Predictions of a model fitted to DFT for known or invented materials:

I4/m Hf5Te4(110) on F-43m CdTe(110)
functional: ML-r²SCAN+rVV10 with HSE06 band edges
remark: this method failed a lab check
Schottky barrier to the valence band: 1.2 eV

HgZn(PO4)(OH) (space group Pnma)
functional: ML-r2SCAN
CB1–CB2 separation: 0.8 eV

Na2ZnTiS4 (space group I-4), at 300 K
functional: ML-r2SCAN
percentage of the inverse lifetime of heat-carrying phonons due to four-phonon collisions: 24

Ti6AgRh2 (space group P-62m)
functional: ML-r2SCAN
bulk modulus B: 144 GPa

O12H9Cl3N2Zn (space group P-1)
functional: ML-r²SCAN+rVV10 shifted to the HSE06 gap
E_onset (direct absorption, α = 10/μm): 6.7 eV

GaBi2AuO6 (space group C2/m)
functional: ML-r²SCAN+U
Debye temp. (from avg. phonon frequency): 573 K

CoZn7 (space group Fm-3m)
functional: ML-r2SCAN
transport spin polarisation: 50 %

CaY2CBi (space group P4/mmm)
functional: ML-r2SCAN
B/G: 1.3